Machine-learning estimates, not calculations

{"compound": "monoclinic ZrO2", "space_group": "P21/c", "system": "Si on Zr's site next to Te on O's site", "method": "ML-predicted HSE06", "remark": "shallow levels aren't counted", "(+6/+4) CTL below the CBM [eV]": 4.59}
{"compound": "zincblende GaAs", "space_group": "No. 216", "system": "Zr replacing Ga paired with interstitial Co (Zr_{Ga}–Co_{i})", "method": "estimated HSE06", "association energy ((Zr_{Ga}–Co_{i})^•• formed from Zr_{Ga}^• + Co_{i}^•, positive if bound) [eV]": -0.23}
{"compound": "beta-Si3N4", "system": "Zr replacing Si paired with interstitial Cr (Zr_{Si}–Cr_{i})", "method": "estimated HSE06", "association energy ((Zr_{Si}–Cr_{i})′ formed from Zr_{Si}′ + Cr_{i}^×, positive if bound) [eV]": 1.26}
{"compound": "4H-SiC", "space_group": "P63mc", "system": "Cl on C's site next to Cl on C's site", "method": "surrogate HSE06", "association energy ((Cl_{C}–Cl_{C})^•••••• formed from Cl_{C}^••• + Cl_{C}^•••, positive if bound) [eV]": -3.21}
{"compound": "tetragonal SrTiO3", "space_group": "No. 140", "system": "B replacing Ti paired with Ga replacing O (BTi–GaO)", "method": "ML-estimated HSE06", "remark": "shallow levels aren't counted", "(+4/+2) CTL above the VBM [eV]": 1.8}
{"compound": "theta-Al2O3", "space_group": "No. 12", "system": "B replacing Al paired with an O-on-Al antisite (BAl–OAl)", "method": "ML-predicted HSE06", "remark": "shallow levels aren't counted", "(+1/0) CTL above the VBM [eV]": 2.75}
{"compound": "GaP", "space_group": "F-43m", "system": "Zr migration by the interstitial mechanism, zinc-blende, charge +1", "method": "ML-predicted HSE06", "migration barrier [eV]": 1.87}
{"compound": "monoclinic HfO2", "space_group": "No. 14", "system": "Ba replacing Hf paired with Be replacing Hf (BaHf–BeHf)", "method": "ML-estimated HSE06", "remark": "shallow levels aren't counted", "(-2/-3) CTL above the VBM [eV]": 2.67}
{"compound": "ceria (CeO2)", "space_group": "No. 225", "system": "interstitial H paired with interstitial Na (H_{i}–Na_{i})", "method": "ML-HSE06", "association energy ((H_{i}–Na_{i})^• formed from H_{i}^× + Na_{i}^•, positive if bound) [eV]": 0.19}
{"compound": "bixbyite In2O3", "system": "Hf replacing In paired with Y replacing In (HfIn–YIn)", "method": "ML-HSE06", "association energy ((Hf_{In}–Y_{In})^• formed from Hf_{In}^• + Y_{In}^×, positive if bound) [eV]": 0.07}
{"compound": "wurtzite BeO", "space_group": "No. 186", "system": "C replacing O paired with interstitial H (C_{O}–H_{i})", "method": "ML-estimated HSE06", "remark": "shallow levels aren't counted", "(0/-1) CTL above the VBM [eV]": 3.39}
{"compound": "wurtzite ZnO", "space_group": "No. 186", "system": "Na replacing Zn paired with interstitial Fe (Na_{Zn}–Fe_{i})", "method": "ML-predicted HSE06", "association energy ((Na_{Zn}–Fe_{i})^× formed from Na_{Zn}′ + Fe_{i}^•, positive if bound) [eV]": 0.84}
{"compound": "InGaZnO4", "space_group": "P2/m", "system": "F on O's site next to Na on Ga's site, an ordered alloy", "method": "ML-predicted HSE06", "association energy ((F_{O}–Na_{Ga})′ formed from F_{O}^• + Na_{Ga}′′, positive if bound) [eV]": 1.38}
{"compound": "diamond-cubic Ge", "space_group": "Fd-3m", "system": "Te on Ge's site next to interstitial H", "method": "ML-estimated HSE06", "association energy (neutral pair from neutral constituents, positive if bound) [eV]": 1.82}
{"compound": "alpha-quartz SiO2", "system": "Al replacing Si paired with Re replacing Si (AlSi–ReSi)", "method": "ML-estimated HSE06", "association energy (Fermi level at the valence band maximum, positive if bound) [eV]": 0.77}
{"compound": "monoclinic Ga2O3", "system": "B replacing Ga paired with S replacing O (BGa–SO)", "method": "ML-predicted HSE06", "association energy ((B_{Ga}–S_{O})^× formed from B_{Ga}^× + S_{O}^×, positive if bound) [eV]": 0.69}
{"compound": "bulk 2H-WS2", "space_group": "No. 194", "system": "migration of the Si interstitial, +2 charge state", "method": "ML-r2SCAN", "migration barrier [eV]": 1.32}
{"compound": "hexagonal La2O3", "space_group": "No. 164", "system": "C replacing La paired with C replacing O (CLa–CO)", "method": "surrogate HSE06", "association energy (neutral pair from neutral constituents, positive if bound) [eV]": 4.37}
{"compound": "zincblende GaSb", "space_group": "No. 216", "system": "migration of the Si interstitial, neutral", "method": "ML-r2SCAN", "migration barrier [eV]": 0.56}
{"compound": "rocksalt ZrN", "space_group": "No. 225", "system": "migration of the Pd_{Zr}–V_{Zr} pair", "method": "surrogate r2SCAN", "migration barrier [eV]": 3.19}
{"compound": "HfSiO4", "space_group": "I41/amd", "system": "Nb on Si's site next to Re on Hf's site", "method": "ML-predicted HSE06", "association energy (neutral pair from neutral constituents, positive if bound) [eV]": 0.93}
{"compound": "diamond cubic Si", "space_group": "Fd-3m", "system": "Co on Si's site next to Te on Si's site", "method": "ML-HSE06", "association energy ((Co_{Si}–Te_{Si})^• formed from Co_{Si}^× + Te_{Si}^•, positive if bound) [eV]": 1.51}
{"compound": "ZrSiO4", "space_group": "No. 141", "system": "C replacing O paired with Ti replacing Zr (CO–TiZr)", "method": "ML-predicted HSE06", "association energy (neutral pair from neutral constituents, positive if bound) [eV]": 0.72}
{"compound": "cuprite Cu2O", "space_group": "No. 224", "system": "migration of the C interstitial, -2 charge state", "method": "surrogate HSE06", "migration barrier [eV]": 1.39}
{"compound": "h-BN", "system": "Ga replacing B paired with O replacing N (GaB–ON)", "method": "estimated HSE06", "remark": "shallow levels aren't counted", "(+1/0) CTL above the VBM [eV]": 3.28}
{"compound": "CaF2", "space_group": "No. 225", "system": "Y replacing Ca paired with interstitial O (Y_{Ca}–O_{i})", "method": "ML-HSE06", "association energy (neutral pair from neutral constituents, positive if bound) [eV]": 5.5}
{"compound": "wurtzite AlN", "space_group": "P63mc", "system": "As on N's site next to Ge on Al's site", "method": "ML-predicted HSE06", "remark": "shallow levels aren't counted", "(+1/-1) CTL below the CBM [eV]": 1.07}
{"compound": "rutile TiO2", "system": "Si replacing Ti paired with interstitial Be (Si_{Ti}–Be_{i})", "method": "estimated HSE06", "association energy ((Si_{Ti}–Be_{i})^•• formed from Si_{Ti}^× + Be_{i}^••, positive if bound) [eV]": 0.32}
{"compound": "zinc-blende InP", "space_group": "F-43m", "system": "As on P's site next to Cl on P's site", "method": "ML-HSE06", "remark": "shallow levels aren't counted", "(+2/0) CTL above the VBM [eV]": 1.1}
{"compound": "α-SnO", "space_group": "P4/nmm", "system": "Sb on Sn's site next to Zn on Sn's site", "method": "surrogate HSE06", "association energy ((Sb_{Sn}–Zn_{Sn})^• formed from Sb_{Sn}^• + Zn_{Sn}^×, positive if bound) [eV]": 0.11}
{"compound": "Sc2O3", "space_group": "Ia-3", "system": "S migration by the interstitial mechanism, bixbyite, charge -2", "method": "ML-HSE06", "migration barrier [eV]": 1.83}
{"compound": "zincblende ZnS", "system": "Zn vacancy paired with the S self-interstitial (V_{Zn}–S_{i})", "method": "surrogate HSE06", "association energy ((V_{Zn}–S_{i})^× formed from V_{Zn}^× + S_{i}^×, positive if bound) [eV]": 2.25}